Task: estimate the ML-r2SCAN result for Al4PdRhRu2 (R-3m).
Answer: visible light transmittance of a 10 nm film 30 %